Neural-network predictions for materials that may not exist.

Formula; Method; n-SBH [eV]
Sc(0001)/ZrO2(100) (polar orthorhombic hafnia type) interface; ML-r2SCAN+rVV10 with HSE06 band edges; 0.94
CuZn(110)/matlockite-type LaOBr(001) interface; ML-r2SCAN+rVV10 with HSE06 band edges; 1.93
Os(0001) on SnO(001) (litharge structure); ML-r2SCAN+rVV10 with HSE06 band edges; -0.11
Co(0001)/monoclinic tungsten trioxide-type WO3(001) interface; ML-r2SCAN+rVV10 with HSE06 band edges; 0.19
RuAl(110)/wurtzite-type BeO(10−10) interface; ML-r2SCAN+rVV10 with HSE06 band edges; 5.29
Pt(111)/SiO2(101) (α-cristobalite type) interface; ML-r2SCAN+rVV10 with HSE06 band edges; 4.67
V(110)/SnO2-terminated cubic perovskite-type BaSnO3(001) interface; ML-r2SCAN+rVV10 with HSE06 band edges; -0.72
Pt(111)/fluorite-type SrF2(110) interface; ML-r2SCAN+rVV10 with HSE06 band edges; 5.29
Co(0001) on In2O3(110) (bixbyite structure); ML-r2SCAN+rVV10 with HSE06 band edges; -0.25
Ni(111)/SrO-terminated cubic perovskite-type SrTiO3(001) interface; ML-r2SCAN+rVV10 with HSE06 band edges; 0.99
Pd(111) on ThO2(111) (fluorite structure); ML-r2SCAN+rVV10 with HSE06 band edges; 3.15
Bi(0001)/bismite-type Bi2O3(−101) interface; ML-r2SCAN+rVV10 with HSE06 band edges; 1.67
RuAl(110)/valentinite-type Sb2O3(100) interface; ML-r2SCAN+rVV10 with HSE06 band edges; 1.22
Ti(0001)/lithiophosphate-type Li3PO4(110) interface; ML-r2SCAN+rVV10 with HSE06 band edges; 3.23
Tl(0001)/orthorhombic perovskite-type YAlO3(010) interface; ML-r2SCAN+rVV10 with HSE06 band edges; 3.67
Co(0001)/scheelite-type HfGeO4(001) interface; ML-r2SCAN+rVV10 with HSE06 band edges; 2.08